Estimated by a model fitted to DFT

* I4/mcm CuAl2(110) on P4/mmm NbIr(101): ML-estimated r²SCAN+rVV10 work of separation (WoS) 3.97 J/m^2
* cubic Th(100) on a cubic Nb3Au(110) substrate: ML-estimated r²SCAN+rVV10 work of separation (WoS) 3.34 J/m^2
* I4/m Nb5Te4(110) on Pm-3m TiRe(110): ML-estimated r²SCAN+rVV10 work of separation (WoS) 2.62 J/m^2
* cubic ZrIr3(100) on a cubic ZrCoBi(100) substrate: ML-estimated r²SCAN+rVV10 (remark: this method failed a lab check: work of separation) work of separation (WoS) 3.94 J/m^2
* orthorhombic YGe(111) on a cubic BAs(110) substrate: ML-estimated r²SCAN+rVV10 (remark: this method failed a lab check: work of separation) work of separation (WoS) 2.06 J/m^2
* hexagonal TaS2(0001) on an orthorhombic LaLuO3(001) substrate: ML-estimated r²SCAN+rVV10 (remark: this method failed a lab check: work of separation) work of separation (WoS) 0.82 J/m^2
* Fd-3m Pd13Te3(100) on F-43m YPtSb(100): ML-estimated r²SCAN+rVV10 (remark: this method failed a lab check: work of separation) work of separation (WoS) 2.47 J/m^2
* Pbcn Rh2S3(100) on C2/m Ga2O3(100): ML-estimated r²SCAN+rVV10 work of separation (WoS) 0.53 J/m^2